Machine-learning estimates for possibly hypothetical materials (not first-principles results).

| formula | symmetry | functional | estimated band gap [eV] |
|---|---|---|---|
| Al4H18S30 | P-1 | ML-HSE06 hybrid DFT | 2.56 |
| C13H10ClN3OS | P-1 | ML-evGW0 | 4.86 |
| Pt8VW2 | C2/m | ML-HSE06 hybrid DFT | 0.00 |
| Ca3Sb4Sr2 | P6_3/mmc | ML-HSE06 hybrid DFT | 0.04 |
| C6H9N5O4 | P-1 | ML-GW (G₀W₀@r2SCAN) | 5.65 |
| As2SeZn4 | P2/m | ML-HSE06 hybrid DFT | 0.71 |
| Ga31N33NaPdSn | P2_1 | ML-HSE06 hybrid DFT | 1.30 |
| GeH4Sn2 | P2_1/c | ML-GW (G₀W₀@r2SCAN) | 1.64 |
| CLa2N2O4Si | P2_1/c | an ML model of an optimally tuned hybrid with spin-orbit coupling | 6.34 |
| Ca2As7I | P213 | ML-DD-r2SCANH with spin-orbit coupling | 2.37 |
| Y4BSeS2 | I-4m2 | ML-HSE06 hybrid DFT | 0.00 |
| AlO8Sr4Ta | Cmmm | ML-HSE06 hybrid DFT | 5.01 |